According to ML-r2SCAN+U, a neutral oxygen-site vacancy (v_O) in CaVO3 (space group Pnma) (O-rich conditions) has a formation energy of 3.98 eV.

At the ML-r²SCAN level, the (20-21) surface of WNi3Cu2 (space group P-3m1) shows a work function of 4.82 eV.

According to ML-r²SCAN, amorphous As0.36Te0.04Se0.6 (remark: a learned potential made the glass) has a static dielectric constant of 11.9.

According to ML-r²SCAN, a single sulfur impurity atom in fcc Rh has a heat of solution from its element of 1.07 eV.

According to ML-r2SCAN with HSE06 band edges, MoB on c-BN(001) (remark: this method failed a lab check) has an electron barrier of 3.13 eV.

According to ML-r2SCAN+rVV10, PaBr5 (space group C2/c) has a hole mass of 2.97 m_e.

At the ML-r²SCAN level, Nb5Si3 on Ga2AsP(001) shows an interface energy of 1.04 J/m².

According to ML-r2SCAN+U, LiNaF4 (space group C2/m) has a mean electron effective mass of 2.25 electron masses.